ML-r2SCAN+rVV10 gives non-crystalline Ge33Ga23Te24As20 (remark: a learned potential made the glass) a material density of 5.31 g/cc. ML-HSE gives Tm2Lu6TiNi3O20 (Amm2) an ε_inf of 5.46. ML-r2SCAN with hybrid band edges predicts that the amorphous La0.5Y0.5O1.29N0.14/GaN heterojunction (remark: a learned potential made the glass; this method failed a lab check) has an electron barrier from GaN into La0.5Y0.5O1.29N0.14 of 1.25 eV. ML-r2SCAN+rVV10 gives GaRa2SbS5(1 0 0) surface (Pnma, orthorhombic) a surface formation energy of 0.46 J/m^2. ML-r2SCAN with hybrid band edges gives amorphous Al2Ca2O5 on Ge (remark: a learned potential made the glass; this method failed a lab check) an electron barrier from Ge into Al2Ca2O5 of 2.73 eV. ML-HSEsol gives Sn4Ag8Cd3ZnSe8S8 (P-1, triclinic) a total (electronic + ionic) dielectric constant of 10.1. ML-r²SCAN gives Ag15Y2Sr3Ba10 (P-42_1m, tetragonal) an E_f of -0.23 eV per atom. ML-r²SCAN predicts that the interface between PdCoO2 and β-Ga2O3(-201) has an interfacial energy σ of 0.42 J/m^2.